Crystal & Symmetry & System & Method & Remark & Result \\
\hline
copper gallium disulfide (CuGaS$_2$) & I$\bar{4}$2d, No. 122 & point defect Ni$_{\mathrm{i}}$, under the most favorable growth conditions for the defect & ML-r²SCAN with HSE06 band edges & further charges may be stable & formation energy with Fermi level in mid gap 1.92 eV \\
manganese monosulfide (MnS) & F$\bar{4}$3m, No. 216 & point defect V$_{\mathrm{S}}$, under the most favorable growth conditions for the defect & ML-r²SCAN+rVV10 with HSE06 band edges & further charges may be stable & formation energy with Fermi level in mid gap 2.31 eV \\
Sr3W2O9 & C2/c & W vacancy, in the growth that favours it most & ML-r²SCAN with HSE06 band edges & further charges may be stable & formation energy with Fermi level in mid gap 4.56 eV \\
Mn$_2$CdSnSe$_3$Te & P$\bar{1}$, No. 2 & point defect Mn$_{\mathrm{i}}$ & an ML model of the study of a defect (r²SCAN, against HSE06's band edges) & further charges may be stable & defect's formation energy in mid-gap, under the growth that favours it 1.41 eV \\
Ca4AuSb3 & Cc & Au vacancy, in the growth that favours it most & ML-r²SCAN with HSE06 band edges & further charges may be stable & formation energy with Fermi level in mid gap 0.41 eV \\
antimony thiophosphate (SbPS$_4$) & P$\bar{1}$, No. 2 & point defect Sr$_{\mathrm{S}}$, under the most favorable growth conditions for the defect & ML-r²SCAN+rVV10 with HSE06 band edges & further charges may be stable & formation energy with Fermi level in mid gap 2.36 eV \\
La$_2$CrO$_6$ & P$\bar{1}$, No. 2 & point defect P$_{\mathrm{Cr}}$, under the most favorable growth conditions for the defect & ML-r²SCAN with HSE06 band edges & further charges may be stable & formation energy with Fermi level in mid gap 0.87 eV \\
Cu$_2$InAlS$_4$ & I$\bar{4}$, No. 82 & point defect Sr$_{\mathrm{Cu}}$, under the most favorable growth conditions for the defect & ML-r²SCAN with HSE06 band edges & further charges may be stable & formation energy with Fermi level in mid gap 1.73 eV \\
Cu2SiGeS3O3 & P21/c & O vacancy, in the growth that favours it most & ML-r²SCAN with HSE06 band edges & further charges may be stable & formation energy with Fermi level in mid gap 1.31 eV \\
BaLa2O4 & Fd-3m & Cu on La's site, in the growth that favours it most & ML-r²SCAN with HSE06 band edges & further charges may be stable & formation energy with Fermi level in mid gap 1.66 eV \\
V$_3$Cd$_5$Te$_7$H$_3$Se$_4$ & P$\bar{1}$, No. 2 & point defect H$_{\mathrm{Se}}$, under the most favorable growth conditions for the defect & ML-r²SCAN+rVV10 with HSE06 band edges & further charges may be stable & formation energy with Fermi level in mid gap 1.61 eV \\
RbNbB$_2$O$_6$ & Pmn2$_1$, No. 31 & point defect O$_{\mathrm{i}}$, under the most favorable growth conditions for the defect & ML-r²SCAN with HSE06 band edges & further charges may be stable & formation energy with Fermi level in mid gap 1.78 eV \\
CuBSe2 & I-42d & Si on B's site, in the growth that favours it most & ML-r²SCAN with HSE06 band edges & further charges may be stable & formation energy with Fermi level in mid gap 1.78 eV \\
Ag$_2$MgSiS$_4$ & Pmn2$_1$, No. 31 & point defect Sb$_{\mathrm{Si}}$, under the most favorable growth conditions for the defect & ML-r²SCAN with HSE06 band edges & further charges may be stable & formation energy with Fermi level in mid gap 1.15 eV \\
Cu$_2$Hf$_3$O$_8$ & C2/m, No. 12 & point defect Hf$_{\mathrm{Cu}}$, under the most favorable growth conditions for the defect & ML-r²SCAN with HSE06 band edges & further charges may be stable & formation energy with Fermi level in mid gap 0.99 eV \\
Cu$_2$Al$_2$Se$_3$S & C2, No. 5 & point defect P$_{\mathrm{Se}}$, under the most favorable growth conditions for the defect & ML-r²SCAN with HSE06 band edges & further charges may be stable & formation energy with Fermi level in mid gap 0.53 eV \\